Neural-network predictions (not first-principles results).

When an amorphous B0.6As0.4O1.9/4H-SiC stack is calculated with ML-r²SCAN with hybrid band edges (remark: a learned potential made the glass; this method failed a lab check), the ΔEc (insulator relative to the semiconductor) is 2.31 eV.

We ran ML-HSE06 on Pd substituting for Al (Pd_Al) in aluminium antimonide [P63mc] (remark: further charges may be stable) and found that its charge-state transition level (0/-1) referenced to the VBM is 0.47 eV.

We ran ML-r²SCAN on PbSeS [Ima2] and found that its estimated band-gap energy is 0.24 eV.

We ran ML-r²SCAN on amorphous niobium-scandium-copper (79 at.% Nb, 12 at.% Sc and 9 at.% Cu) (remark: a learned potential made the glass; the modulus is about 15% above a fully relaxed glass's) and found that its elastic modulus is 90 GPa.

When Ni8Tm3Sb4 [Fm-3m] is calculated with ML-r²SCAN, the shear modulus is 54 GPa.

We ran ML-r²SCAN+D3 on amorphous gallium-silicon-arsenic-sulfur (16 at.% Ga, 11 at.% Si, 26 at.% As and 47 at.% S) (remark: a learned potential made the glass) and found that its estimated energy gap excluding band tails is 1.89 eV.

When BL Cu3Te2O6I2 is calculated with ML-r²SCAN+rVV10 (remark: this method failed a lab check), the W_sep is 0.266 J/m².

We ran ML-r²SCAN with HSE06's shift on amorphous Al21.3Hf10.1Nb4.7O63.9 (remark: a learned potential made the glass; this method failed a lab check) and found that its estimated Tauc bandgap Eg is 4.47 eV.

We ran ML-r²SCAN on amorphous copper-zirconium-boron (47 at.% Cu, 41 at.% Zr and 12 at.% B) (remark: a learned potential made the glass) and found that its ρ is 7.25 g cm⁻³.

When La2CaS2F4 [I4/mmm] is calculated with ML-HSE06, the estimated band-gap energy is 2.71 eV.

We ran ML-r²SCAN on crystalline TiZr in contact with amorphous ZrO2 (remark: a learned potential made the glass; this method failed a lab check) and found that its effective work function (EWF) is 3.59 eV.

We ran ML-r²SCAN on La2Fe2Au2N [C2/m] and found that its ωp is 2.14 eV.

We ran ML-r²SCAN on Si and Ca on each other's sites in Ca13Si14 [C2/m] (charge: 0) and found that its formation energy of a pair of neighbouring anti-site defects is 2.80 eV.

When amorphous Hf18.7Si15.3O62N4 is calculated with ML-r²SCAN+rVV10 (remark: a learned potential made the glass), the ΔE_form is -3.22 eV per atom.

We ran ML-r²SCAN on Ca2Y2Te5 [P-3m1] and found that its clamped-ion permittivity ε∞ computed with the r2SCAN functional is 6.80.

When Co2Li4Si3O10 (001) [C2/c] is calculated with ML-r²SCAN+U, the ionization potential (IP) is 5.22 eV.

When the delafossite PtCoO2(0001)/orthorhombic GeSe(100) interface is calculated with ML-r²SCAN+rVV10 with HSE06 band edges (remark: this method failed a lab check), the n-type SBH is 0.26 eV.

When a neutral Au vacancy defect (Vac_Au) in HfAu [P63/mmc] (Au-rich) is calculated with ML-r²SCAN, the energy of formation is 2.20 eV.

We ran ML-HSE06 on La on Ba's site in BaAu3GaS4 [C2/m] (remark: further charges may be stable) and found that its charge-state transition level (+1/0) referenced to the VBM is 1.90 eV.

We ran ML-HSE06 on Si substituting for N (Si_N) in Mg2SrN2 [P-3m1] (remark: further charges may be stable) and found that its charge-state transition level (+1/0) referenced to the VBM is 1.20 eV.

We ran ML-r²SCAN on amorphous Sb55Ti33Sr12 oxide (remark: a learned potential made the glass) and found that its energy of formation per atom is -2.32 eV per atom.

We ran ML-r²SCAN+rVV10 with HSE06 band edges on Fm-3m Al(100) on R-3m Bi2Te2Se(0001) (remark: this method failed a lab check) and found that its n-type SBH is -0.78 eV.

When Na substituting for Y (Na_Y) in WYN3 [C2/c] (in the growth that favours it most) is calculated with ML-r²SCAN with HSE06 band edges (remark: further charges may be stable), the formation energy (EF = Eg/2) is 3.19 eV.

We ran ML-r²SCAN+rVV10 on BaAs2O6 [C2] and found that its formation energy is -1.91 eV per atom.

We ran ML-r²SCAN on Li3Bi(C6H4O3N)4·4H2O [P1] and found that its electron band mass is 8.0 m0.

When Cmce Ga(111) on I-42m NiSi3P4(102) is calculated with ML-r²SCAN+rVV10 with HSE06 band edges (remark: this method failed a lab check), the n-type SBH is 0.58 eV.

We ran ML-r²SCAN on AuPdGa6 [I4/mmm] and found that its shear modulus is 20.0 GPa.

We ran ML-r²SCAN+rVV10 with HSE06 band edges on monolayer GaS on HfN(100) (remark: this method failed a lab check) and found that its n-type SBH is 0.57 eV.

When CaGe2Cd5 (121) [Immm] is calculated with ML-r²SCAN, the workfunction is 4.03 eV.

We ran ML-HSE06 + spin-orbit coupling on the In0.75Ga0.25As/In0.8125Al0.1875As interface grown on In0.125Ga0.875As(001) (remark: this method failed a lab check) and found that its conduction-band edge of the second layer above that of the first layer is 0.22 eV.

We ran ML-r²SCAN+U on a neutral Fe vacancy in Y2Fe4O9 [Pbam] (Fe-rich) and found that its energy of formation is 6.67 eV.

When a neutral Zr vacancy in Ra8ZrTi7O24 [I4mm] (Zr-rich) is calculated with ML-r²SCAN, the energy of formation is 14.61 eV.